Sn–Ge–Sb–Se glass (11 at.% Sn, 15 at.% Ge, 10 at.% Sb and 64 at.% Se) / ML-r2SCAN+rVV10 (remark: a learned potential made the glass) / E: 18 GPa
amorphous Se67Zn24Zr9 oxide / ML-r2SCAN+rVV10 (remark: a learned potential made the glass) / E: 45 GPa
amorphous Ta70Sr25Mo5 oxynitride with 81% N / ML-r2SCAN+rVV10 (remark: a learned potential made the glass) / E: 110 GPa
Hf–C glass (93 at.% Hf and 7 at.% C, mass density 2.349 g cm⁻³) / ML-r2SCAN+rVV10 (remark: a learned potential made the glass) / E: 96 GPa
Si0.299C0.103N0.598:H glass (13 at.% H, mass density 2.235 g cm⁻³) / ML-r2SCAN+rVV10 (remark: a learned potential made the glass) / E: 143 GPa
amorphous Ta39Al33Hf21Lu7 oxide / ML-r2SCAN+rVV10 (remark: a learned potential made the glass) / E: 120 GPa
Ti–As–Se glass (16 at.% Ti, 50 at.% As and 34 at.% Se) / ML-r2SCAN+rVV10 (remark: a learned potential made the glass) / E: 29 GPa
Zn0.74Hf0.14Mg0.12Ox glass / ML-r2SCAN+rVV10 (remark: a learned potential made the glass) / E: 101 GPa
Zn0.36Sn0.3Si0.23Al0.11Ox glass / ML-r2SCAN+rVV10 (remark: a learned potential made the glass) / E: 102 GPa
NaSiOx glass (Na:Si = 77:23) / ML-r2SCAN+rVV10 (remark: a learned potential made the glass) / E: 46 GPa
Pt–Fe glass (69 at.% Pt and 31 at.% Fe) / ML-r2SCAN (remark: a learned potential made the glass; the modulus is about 15% above a fully relaxed glass's) / E: 120 GPa
tin indium zinc oxide glass (Sn0.48In0.39Zn0.13O1.675) / ML-r2SCAN+rVV10 (remark: a learned potential made the glass) / E: 117 GPa
amorphous Fe64Si36 oxide / ML-r2SCAN+rVV10 (remark: a learned potential made the glass) / E: 75 GPa
As–Sb–Te–Se glass (5 at.% As, 15 at.% Sb, 42 at.% Te and 38 at.% Se) / ML-r2SCAN+rVV10 (remark: a learned potential made the glass) / E: 19 GPa
Fe–Al–Co–B glass (62 at.% Fe, 11 at.% Al, 11 at.% Co and 16 at.% B) / ML-r2SCAN (remark: a learned potential made the glass; the modulus is about 15% above a fully relaxed glass's) / E: 162 GPa
Co–Lu–N glass (76 at.% Co, 17 at.% Lu and 7 at.% N) / ML-r2SCAN (remark: a learned potential made the glass; the modulus is about 15% above a fully relaxed glass's) / E: 120 GPa
Ge–As–Te–S glass (23 at.% Ge, 5 at.% As, 40 at.% Te and 32 at.% S) / ML-r2SCAN+rVV10 (remark: a learned potential made the glass) / E: 19 GPa
amorphous Ti32Ta30B25Ba13 oxide / ML-r2SCAN+rVV10 (remark: a learned potential made the glass) / E: 76 GPa
P0.55Y0.45Ox glass / ML-r2SCAN+rVV10 (remark: a learned potential made the glass) / E: 72 GPa
amorphous Si41Ba32Fe27 oxide / ML-r2SCAN+rVV10 (remark: a learned potential made the glass) / E: 55 GPa
In–Zr–Se glass (32 at.% In, 3 at.% Zr and 65 at.% Se) / ML-r2SCAN+rVV10 (remark: a learned potential made the glass) / E: 32 GPa
amorphous Sn52La32Ti8In8 oxide / ML-r2SCAN+rVV10 (remark: a learned potential made the glass) / E: 103 GPa
W–Y glass (62 at.% W and 38 at.% Y) / ML-r2SCAN (remark: a learned potential made the glass; the modulus is about 15% above a fully relaxed glass's) / E: 85 GPa
In0.47Si0.26Sn0.18Ga0.09Ox glass / ML-r2SCAN+rVV10 (remark: a learned potential made the glass) / E: 98 GPa
amorphous Al54La36Si10 oxynitride with 48% N / ML-r2SCAN+rVV10 (remark: a learned potential made the glass) / E: 119 GPa
amorphous Ni49Ta43Si8 oxide / ML-r2SCAN+rVV10 (remark: a learned potential made the glass) / E: 97 GPa
Ba–Si–Te–Se glass (16 at.% Ba, 5 at.% Si, 65 at.% Te and 14 at.% Se) / ML-r2SCAN+rVV10 (remark: a learned potential made the glass) / E: 21 GPa
Ta–B–P glass (35 at.% Ta, 41 at.% B and 24 at.% P) / ML-r2SCAN (remark: a learned potential made the glass; the modulus is about 15% above a fully relaxed glass's) / E: 216 GPa
amorphous Fe51Si49 oxynitride with 73% N / ML-r2SCAN+rVV10 (remark: a learned potential made the glass) / E: 160 GPa
amorphous Co58Te22Hf14Bi6 oxide / ML-r2SCAN+rVV10 (remark: a learned potential made the glass) / E: 80 GPa
Bi0.43Al0.34Pb0.23Ox glass / ML-r2SCAN+rVV10 (remark: a learned potential made the glass) / E: 48 GPa
amorphous Co43Ni36La16Si5 / ML-r2SCAN (remark: a learned potential made the glass; the modulus is about 15% above a fully relaxed glass's) / E: 88 GPa